Estimates, from a fitted model

For each compound: ML-estimated elastic modulus E [GPa]; ML-estimated thermal conductivity k [W/(m K)]; ML-estimated average atomic volume [Å^3]
Ni₃As [Pnma, no. 62], 150, 14, 11.69
Ca₂PtHfO₆, 214, 4.0, 11.95
Al₂B₂WI₂Cl₅, 20.9, 1.1, 26.8
BaCo₀.₄₃Ni₁.₅₇P₂, 112, 16, 18.29
Nd3V2N6 [I4/mmm], 233, 7.8, 13.39
Zr₀.₅Y₀.₅O₁.₉₂₆, 229, 2.4, 12.86
CsCu, 10.7, 4.1, 41.7
Ti0.3Zr0.7C0.98, 411, 32, 12.43
Ta₁.₈Mn₁.₂, 255, 17, 15.38
Ta₀.₃₄Fe₀.₆₆, 281, 13, 13.12
Ti₀.₉₄S₀.₀₆CoSb, 195, 17, 16.91
BH₉PO₃, 15.9, 1.7, 9.54
LaCr₀.₇V₀.₃Sb₃, 81, 5.2, 25.0
Ca₂NdSbO₆, 178, 2.6, 13.56
CrCo₃, 309, 33, 10.95
Sn4Pt3, 112, 28, 20.7
Ti₀.₁₃₇₅Nb₀.₄₁₂₅Ta₀.₄₄V₀.₀₁C, 515, 29, 10.91
Cs6Hf2O7, 39.5, 1.0, 24.0
P1.39Co1.61, 251, 13, 11.77
NiGe0.99Al0.01, 162, 40, 13.38
Mo2AlC, 280, 28, 12.98
Ba₂EuTaO₆, 174, 3.1, 15.36
BNi₄Si, 219, 25, 9.95
Pt2B4Mo, 296, 25, 10.13